- In1 La2 Na3 Se6 in #12, arsenic substitutional on selenium (As(Se)), defect formation energy minimized over growth conditions: ML-r2SCAN+rVV10 with HSE06 band edges (remark: further charges may be stable) formation energy with Fermi level in mid gap 1.61 eV
- Ho3Cu3Sb4 in I-43d, Ho vacancy, in the growth that favours it most: ML-r2SCAN with HSE06 band edges (remark: further charges may be stable) formation energy with Fermi level in mid gap 1.38 eV
- Bi1 Rb1 S2 in #166, interstitial rubidium (Rb(i)), defect formation energy minimized over growth conditions: ML-r2SCAN+rVV10 with HSE06 band edges (remark: further charges may be stable) formation energy with Fermi level in mid gap 2.21 eV
- ordered Ga0.5Al0.5P in #122, hydrogen interstitial (H(i)), defect formation energy minimized over growth conditions: ML-r2SCAN with HSE06 band edges (remark: further charges may be stable) formation energy with Fermi level in mid gap 2.09 eV
- Bi2 Ga1 Na1 Se5 in #36, vacant gallium site (Va(Ga)), defect formation energy minimized over growth conditions: ML-r2SCAN with HSE06 band edges (remark: further charges may be stable) formation energy with Fermi level in mid gap 0.83 eV
- Ba1 In2 O14 P4 in #2, vacant oxygen site (Va(O)), defect formation energy minimized over growth conditions: ML-r2SCAN with HSE06 band edges (remark: further charges may be stable) formation energy with Fermi level in mid gap 1.33 eV
- Ga2 Hg1 Mg3 Se9 in #109, selenium antisite on the mercury site (Se(Hg)), defect formation energy minimized over growth conditions: ML-r2SCAN+rVV10 with HSE06 band edges (remark: further charges may be stable) formation energy with Fermi level in mid gap 0.86 eV
- S1 Se2 Zn3 in #9, interstitial selenium (Se(i)), defect formation energy minimized over growth conditions: ML-r2SCAN+rVV10 with HSE06 band edges (remark: further charges may be stable) formation energy with Fermi level in mid gap 2.67 eV
- Eu1 Ge2 K1 O6 in #15, hydrogen interstitial (H(i)), defect formation energy minimized over growth conditions: ML-r2SCAN with HSE06 band edges (remark: further charges may be stable) formation energy with Fermi level in mid gap 0.31 eV
- Zn2SiO4 phase II, chromium substitutional on silicon (Cr(Si)): an ML model of the study of a defect (r2SCAN, against HSE06's band edges) (remark: further charges may be stable) defect's formation energy in mid-gap, under the growth that favours it 0.91 eV
- Al2SiO5 in Pnnm, Cd on Si's site, in the growth that favours it most: ML-r2SCAN with HSE06 band edges (remark: further charges may be stable) formation energy with Fermi level in mid gap 3.78 eV
- As2 Cd1 Si1 in #122, boron substitutional on silicon (B(Si)), defect formation energy minimized over growth conditions: ML-r2SCAN with HSE06 band edges (remark: further charges may be stable) formation energy with Fermi level in mid gap 1.06 eV